Estimates, from a fitted model

ML-estimated heat conductivity [W m⁻¹ K⁻¹]
LuCuSe₂ (Pnma, #62): 1.54
Mg₀.₅₄Zn₀.₄₆O: 11.5
Cu₂AgSb: 38.6
BeSnAs2: 11.1
Ca₂.₉₅₈Mn₀.₀₀₃Fe₀.₀₉₉Al₁.₉₄Ge₂.₁Si₀.₉O₁₂: 4.79
KTm₇S₁₁: 1.93
K2CdTe2: 0.85
SrGa₂GeTe₆ (R3, #146): 0.62
MnCrSe₃: 2.21
La₀.₀₁Ta₀.₉₉Sb₂: 9.2
H₉C₃SeBr: 1.73
Tl₉BiO₆ (I4/mcm, #140): 0.74
Tl₀.₅₅Ag₀.₄Bi₀.₁₅Sb₀.₈₅Te₂: 0.495
CeCo₄P₁₂: 13.2
V₂CoS₄ (C2/m, #12): 3.52
Cu₃ScSe₄: 7.6
Sc0.83Yb0.17BO3: 8.7
HfCuSb (F-43m, #216): 16.0
TiCd₂Sb₁₁.₄P₀.₆: 0.99
Cs₂TiAg₂Se₄ (P4₂/mcm, #132): 0.55
Dy9Nb3Ir2S25: 1.33
Hf₃AsP₂: 11.9
Na₀.₀₃₇₅GaCu₀.₇₁₂₅Ag₀.₂O₂: 3.93
Cd0.96Zn0.04Te (F-43m): 3.37
Zn₀.₉₇Cd₀.₀₃Te: 7.5
Na₆Li₈Sn₂Ge₂Se₁₅: 1.00
TlCoS: 2.24
NiSn₃ (P4₂/mnm, #136): 29.6
Nb₀.₅₃Hf₀.₄₇As: 8.4
CaBe₂Bi₂: 6.0
Li₂ZrWO₆: 3.40
CuZn₃O₄ (P6₃mc, #186): 10.8